Surrogate-model predictions

{"formula": "HfSiO4", "sg": "I41/amd", "case": "C on Hf's site next to Mo on Si's site", "xc": "ML-HSE06 hybrid DFT", "remark": "shallow levels aren't counted", "transition level below conduction band (0/-1) [eV]": 2.79}
{"formula": "rutile (titanium dioxide)", "case": "gallium-tin pair (GaTi–SnTi)", "xc": "surrogate HSE06 hybrid DFT", "remark": "shallow levels aren't counted", "transition level below conduction band (+1/0) [eV]": 3.07}
{"formula": "baddeleyite (zirconia)", "case": "sodium-tantalum pair (NaZr–TaZr)", "xc": "ML-HSE06 hybrid DFT", "remark": "shallow levels aren't counted", "transition level below conduction band (0/-2) [eV]": 3.77}
{"formula": "cubic boron arsenide", "case": "indium-iron pair (In_B–Fe_i)", "xc": "estimated HSE06 hybrid DFT", "remark": "shallow levels aren't counted", "transition level below conduction band (+1/0) [eV]": 0.88}
{"formula": "2H-molybdenum disulfide", "sg": "P63/mmc", "case": "silver-vacancy pair (AgMo–VMo)", "xc": "ML-predicted HSE06 hybrid DFT", "remark": "shallow levels aren't counted", "transition level below conduction band (-2/-3) [eV]": 0.2}
{"formula": "wurtzite beryllium oxide", "sg": "P63mc", "case": "carbon-yttrium pair (CO–YBe)", "xc": "surrogate HSE06 hybrid DFT", "remark": "shallow levels aren't counted", "transition level below conduction band (+5/+4) [eV]": 9.39}
{"formula": "diamond (carbon)", "case": "platinum-tin pair (PtC–SnC)", "xc": "ML-predicted HSE06 hybrid DFT", "remark": "shallow levels aren't counted", "transition level below conduction band (0/-1) [eV]": 2.07}
{"formula": "InGaZnO4 (IGZO)", "sg": "P2/m", "case": "lanthanum-vacancy pair (LaIn–VZn), ordered mixed crystal", "xc": "ML-HSE06 hybrid DFT", "remark": "shallow levels aren't counted", "transition level below conduction band (+1/-2) [eV]": 1.75}
{"formula": "diamond cubic Si", "sg": "Fd-3m", "case": "O on Si's site next to Sn on Si's site", "xc": "ML-predicted HSE06 hybrid DFT", "remark": "shallow levels aren't counted", "transition level below conduction band (+1/0) [eV]": 0.63}
{"formula": "3C-silicon carbide", "sg": "F-43m", "case": "tin-chlorine pair (Sn_C–Cl_i)", "xc": "ML-HSE06 hybrid DFT", "remark": "shallow levels aren't counted", "transition level below conduction band (+2/+1) [eV]": 1.92}
{"formula": "zinc-blende ZnS", "sg": "F-43m", "case": "fluorine-chlorine pair (F_S–Cl_i)", "xc": "ML-estimated HSE06 hybrid DFT", "remark": "shallow levels aren't counted", "transition level below conduction band (0/-2) [eV]": 0.12}
{"formula": "alpha-quartz silica", "sg": "P3221", "case": "vacancy-nitrogen pair (V_Si–N_i)", "xc": "ML-predicted HSE06 hybrid DFT", "remark": "shallow levels aren't counted", "transition level below conduction band (+2/+1) [eV]": 6.88}
{"formula": "diamond-cubic germanium", "case": "vacancy-manganese pair (V_Ge–Mn_i)", "xc": "estimated HSE06 hybrid DFT", "remark": "shallow levels aren't counted", "transition level below conduction band (-1/-2) [eV]": 0.09}
{"formula": "alpha-alumina", "case": "rhenium-iron pair (Re_Al–Fe_i)", "xc": "estimated HSE06 hybrid DFT", "remark": "shallow levels aren't counted", "transition level below conduction band (+6/+5) [eV]": 7.44}
{"formula": "periclase (magnesium oxide)", "case": "hafnium-sodium pair (HfMg–NaMg)", "xc": "ML-predicted HSE06 hybrid DFT", "remark": "shallow levels aren't counted", "transition level below conduction band (+1/0) [eV]": 0.87}
{"formula": "alpha-tin monoxide", "case": "carbon-fluorine pair (CO–FO)", "xc": "surrogate HSE06 hybrid DFT", "remark": "shallow levels aren't counted", "transition level below conduction band (+5/+1) [eV]": 0.59}
{"formula": "HfZrO4", "sg": "Pc", "case": "Y on Hf's site next to Zr on O's site, an ordered alloy", "xc": "estimated HSE06 hybrid DFT", "remark": "shallow levels aren't counted", "transition level below conduction band (+3/+1) [eV]": 2.27}
{"formula": "2H-WS2", "sg": "P63/mmc", "case": "B on W's site next to In on W's site", "xc": "ML-predicted HSE06 hybrid DFT", "remark": "shallow levels aren't counted", "transition level below conduction band (-1/-2) [eV]": 0.94}
{"formula": "w-aluminum nitride", "case": "iron-strontium pair (FeAl–SrAl)", "xc": "ML-HSE06 hybrid DFT", "remark": "shallow levels aren't counted", "transition level below conduction band (+2/+1) [eV]": 5.48}
{"formula": "hexagonal lanthanum oxide", "case": "carbon-nitrogen pair (CLa–NO)", "xc": "estimated HSE06 hybrid DFT", "remark": "shallow levels aren't counted", "transition level below conduction band (-2/-4) [eV]": 0.98}
{"formula": "sinoite (disilicon dinitride oxide)", "case": "copper-hydrogen pair (Cu_i–H_i)", "xc": "ML-predicted HSE06 hybrid DFT", "remark": "shallow levels aren't counted", "transition level below conduction band (+2/0) [eV]": 3.99}
{"formula": "wurtzite gallium nitride", "case": "arsenic-silicon pair (AsGa–SiN)", "xc": "ML-HSE06 hybrid DFT", "remark": "shallow levels aren't counted", "transition level below conduction band (+3/+2) [eV]": 3.09}